Neural-network predictions for possibly hypothetical materials (not first-principles results)

Task: estimate the ML-r²SCAN result for a neutral silicon vacancy in ordered YGe0.5Si0.5 [Amm2, no. 38] (in the silicon-rich limit).
Answer: change of net moment 0.00 μB